Approximate values from a learned model (not first-principles results)

When a-TiO₂-ZrO₂ (43 mol% ZrO₂, balance TiO₂) is calculated with ML-r2SCAN with HSE06's shift (remark: a learned potential made the glass; this method failed a lab check), the estimated Tauc gap is 4.2 eV.

We ran ML-r2SCAN with HSE06's shift on Li₄₉W₄₁Sb₁₀ amorphous alloy (remark: a learned potential made the glass; this method failed a lab check) and found that its estimated Tauc gap is 2.4 eV.

We ran ML-r2SCAN with HSE06's shift on a-Ta₂O₅-Nb₂O₅-SiO₂ (31.7 mol% Ta₂O₅ and 27 mol% Nb₂O₅, balance SiO₂) (remark: a learned potential made the glass; this method failed a lab check) and found that its estimated Tauc gap is 4.5 eV.

We ran ML-r2SCAN with HSE06's shift on a-Te₆₉Sb₂₅Zn₆ (remark: a learned potential made the glass; this method failed a lab check) and found that its estimated Tauc gap is 0.6 eV.

When a-Te₆₁Se₂₇Ge₁₂ is calculated with ML-r2SCAN with HSE06's shift (remark: a learned potential made the glass; this method failed a lab check), the estimated Tauc gap is 0.7 eV.

We ran ML-r2SCAN with HSE06's shift on amorphous Co73Li27 oxide (remark: a learned potential made the glass; this method failed a lab check) and found that its estimated Tauc gap is 3.7 eV.

We ran ML-r2SCAN with HSE06's shift on a-As₀.₂P₀.₁Te₀.₇ (remark: a learned potential made the glass; this method failed a lab check) and found that its estimated Tauc gap is 0.6 eV.

We ran ML-r2SCAN with HSE06's shift on a-Nb₂O₅-Y₂O₃-BaO (17.1 mol% Y₂O₃ and 9.5 mol% BaO, balance Nb₂O₅) (remark: a learned potential made the glass; this method failed a lab check) and found that its estimated Tauc gap is 4.3 eV.